Machine-learning estimates, not calculations

At the ML-predicted HSE06 hybrid DFT level, interstitial Be next to interstitial H in β-Si3N4 [P63/m] (remark: shallow levels aren't counted) shows a (+/-) thermodynamic transition level above the valence band edge of 4.48 eV.
At the surrogate HSE06 hybrid DFT level, the Ca-S pair (Ca_Al–S_O) in alpha-Al2O3 (remark: shallow levels aren't counted) shows a (5+/4+) thermodynamic transition level above the valence band edge of 0.35 eV.
According to estimated HSE06 hybrid DFT, the Lu-O pair (Lu_Hf–O_i) in monoclinic HfO2 [P21/c, no. 14] (remark: shallow levels aren't counted) has a (0/-) thermodynamic transition level above the valence band edge of 1.22 eV.
According to ML-HSE06 hybrid DFT, the C-C pair (C_Zr–C_Zr) in m-ZrO2 (remark: shallow levels aren't counted) has a (3+/2+) thermodynamic transition level above the valence band edge of 0.51 eV.
At the ML-predicted HSE06 hybrid DFT level, Al on W's site next to Al on W's site in 2H-WS2 [P63/mmc] (remark: shallow levels aren't counted) shows a (2-/3-) thermodynamic transition level above the valence band edge of 0.92 eV.
According to estimated HSE06 hybrid DFT, the Ge-Cr pair (Ge_Ga–Cr_i) in GaN (remark: shallow levels aren't counted) has a (2+/+) thermodynamic transition level above the valence band edge of 2.13 eV.
At the estimated HSE06 hybrid DFT level, the Mo-Zn pair (Mo_Al–Zn_Al) in AlN (remark: shallow levels aren't counted) shows a (0/-) thermodynamic transition level above the valence band edge of 3.89 eV.
At the ML-estimated HSE06 hybrid DFT level, the Be-W pair (Be_Hf–W_Hf) in ordered Hf0.5Zr0.5O2 [Pc, no. 7] (alloy with ordered site occupancy) (remark: shallow levels aren't counted) shows a (-/2-) thermodynamic transition level above the valence band edge of 3.91 eV.